MgPtZn (Cmcm) | ML-r2SCAN meta-GGA | optical reflectivity R at 450 nm: 52.0 %
MgTa<sub>2</sub>V<sub>8</sub>Mo<sub>14</sub>Rh<sub>7</sub> (P4/mmm) | ML-r2SCAN meta-GGA | optical reflectivity R at 450 nm: 61.0 %
CaTiAg4Zn2 (R-3m) | ML-r2SCAN meta-GGA | optical reflectivity R at 450 nm: 52.6 %
erbium dialuminide (P6/mmm) | ML-r2SCAN meta-GGA | optical reflectivity R at 450 nm: 53.7 %
Ti<sub>12</sub>Pd<sub>6</sub>In (Im-3) | ML-r2SCAN meta-GGA | optical reflectivity R at 450 nm: 52.1 %
Ca<sub>21</sub>Fe<sub>3</sub>Ni<sub>4</sub>Sb<sub>7</sub>Ru<sub>28</sub> (P2<sub>1</sub>2<sub>1</sub>2<sub>1</sub>) | ML-r2SCAN meta-GGA | optical reflectivity R at 450 nm: 50.8 %
PtSc5S8 (F-43m) | ML-r2SCAN meta-GGA | optical reflectivity R at 450 nm: 27.9 %
Ti3AgC (Cmcm) | ML-r2SCAN meta-GGA | optical reflectivity R at 450 nm: 42.1 %